Surrogate-model predictions

monoclinic HfO2 (P21/c), Al_Hf-V_Hf pair by ML-estimated HSE06 (remark: shallow levels aren't counted) -> ε(-1/-3) referenced to the valence band edge 2.05 eV
monoclinic ZrO2 (P21/c), Be atom occupying a Zr site next to Cl in place of one O atom by ML-HSE06 (remark: shallow levels aren't counted) -> transition level above valence band (+1/-1) 1.32 eV
β-Ga2O3, Mn_Ga-S_O complex by surrogate HSE06 (remark: shallow levels aren't counted) -> 0/-1 level, VBM-referenced 2.86 eV
crystalline InGaZnO4, with Ga and Zn ordered in rows, Re on the In sublattice directly beside W at a site normally held by Ga by ML-HSE06 (remark: shallow levels aren't counted) -> transition level above valence band (+3/+2) 2.27 eV
HfSiO4 (I41/amd), substitutional Na on the Hf site as a nearest neighbour of a single F interstitial by surrogate HSE06 (remark: shallow levels aren't counted) -> ε(+1/0) referenced to the valence band edge 0.38 eV
zinc-blende BAs, Ga_B-Sr_B pair by ML-predicted HSE06 (remark: shallow levels aren't counted) -> ε(+1/0) referenced to the valence band edge 0.58 eV
wurtzite GaN, W substituting for Ga directly beside the Be interstitial by surrogate HSE06 (remark: shallow levels aren't counted) -> transition level above valence band (+5/+4) 0.47 eV
romarchite (SnO), B on Sn's site next to Sr on Sn's site by ML-estimated HSE06 (remark: shallow levels aren't counted) -> transition level above valence band (+1/0) 0.42 eV
rutile GeO2, W on Ge's site next to a vacancy of Ge by ML-HSE06 (remark: shallow levels aren't counted) -> energy of the +2/+1 transition above the valence band top 0.47 eV
β-Si3N4, complex of phosphorus substituting for silicon and strontium substituting for silicon by ML-HSE06 (remark: shallow levels aren't counted) -> -1/-3 ionization level above the VBM 4.9 eV
4H-SiC (P63mc), Cu_i-Fe_i complex by ML-predicted HSE06 (remark: shallow levels aren't counted) -> 0/-1 thermodynamic level (from VBM) 2.79 eV
cubic Sc2O3, complex of a Mn_Sc substitution and Y replacing a Sc atom by estimated HSE06 (remark: shallow levels aren't counted) -> +2/+1 thermodynamic level (from VBM) 0.75 eV
wurtzite ZnO (P63mc), first-neighbour pair formed by the Cu-on-Zn substitution and Sb at a site normally held by Zn by estimated HSE06 (remark: shallow levels aren't counted) -> transition level for +3/+2 relative to the VBM 1.27 eV
cubic CaF2, K_Ca-V_F complex by surrogate HSE06 (remark: shallow levels aren't counted) -> ε(+1/0) − E_V 0.83 eV
2H-AlN, single N interstitial immediately neighbouring the Ca_Al substitutional defect by ML-estimated HSE06 (remark: shallow levels aren't counted) -> transition level above valence band (-2/-4) 5.32 eV
cubic BN, Al on B's site next to S on N's site by ML-predicted HSE06 (remark: shallow levels aren't counted) -> thermodynamic +1/-1 level above the valence band 5.79 eV
alpha-quartz SiO2 (#154), pair made of a K interstitial and a vanadium interstitial by ML-HSE06 (remark: shallow levels aren't counted) -> transition level ε(2+/1+) measured from the VBM 4.23 eV
sphalerite ZnSe, Ba on the Zn sublattice paired with a vacancy left by a missing Se atom at nearest-neighbour distance by ML-predicted HSE06 (remark: shallow levels aren't counted) -> ε(0/-2) above the valence band maximum 2.4 eV
Hf0.5Zr0.5O2 in hafnia's polar orthorhombic form, with Hf and Zr in alternate (001) planes, one Na atom in place of a host Hf atom and one Ge atom in place of a host Hf atom on neighbouring sites by estimated HSE06 (remark: shallow levels aren't counted) -> thermodynamic charge transition level (0/-1) from the valence band 1.01 eV
diamond, one Ni atom in an interstitial position immediately neighbouring Si on the C sublattice by surrogate HSE06 (remark: shallow levels aren't counted) -> ε(+1/0) above the valence band maximum 2.17 eV
bulk 2H-MoS2, Sn on Mo's site next to interstitial Ni by ML-predicted HSE06 (remark: shallow levels aren't counted) -> energy of the 0/-1 transition above the valence band top 0.32 eV
hexagonal La2O3, Ga at a site normally held by La with substitutional Zr on the La site as its nearest neighbour by estimated HSE06 (remark: shallow levels aren't counted) -> transition level above valence band (+1/-1) 4.29 eV
SiGe, ordered as zinc blende (the real alloy is random), interstitial O and the S_Ge substitutional defect side by side by estimated HSE06 (remark: shallow levels aren't counted) -> thermodynamic +2/0 level above the valence band 0.55 eV
α-Al2O3, substitutional P on the O sublattice paired with an extra, interstitial O atom by surrogate HSE06 (remark: shallow levels aren't counted) -> ε(+4/+3) − E_V 0.69 eV